# Estimates from a network trained on simulations for possibly hypothetical materials (not simulated directly)

compound; space group; theory; formation enthalpy [eV atom⁻¹]
O3 Sb1 Sm3; Fmmm; ML-DFT (r2SCAN); -3.08
Mo3 Pd4 Sc2 Y3 Zn2; I-4; ML-DFT (r2SCAN); -0.41
Ta5Nb2BMo2; P4; ML-DFT (r2SCAN); -0.21
In1 O6 Sm3; Cm; ML-DFT (r2SCAN); -3.25
Cd1 P4 Si2 Zn1; I-4; ML-r2SCAN+rVV10; -0.32
Al2 Bi6 Ga2 P3 S6 Sb3; P-1; ML-r2SCAN+rVV10; -0.44
Ba6 Ca4 Cu2 O18 Pt3; R3m; ML-r2SCAN+U; -2.30
langasite-type Ca3Ga3Si2TaO14; -; ML-hybrid DFT (HSE06); -2.77
Ag1 As1 Cd1 O4; Fdd2; ML-r2SCAN+rVV10; -1.20
double perovskite Sr2YbRuO6; -; ML-DFT (r2SCAN); -2.68
Mo2 Ta3 W4; P2/m; ML-DFT (r2SCAN); -0.12
Ag1 Ba1 Ca1 Nb1; F-43m; ML-DFT (r2SCAN); 0.19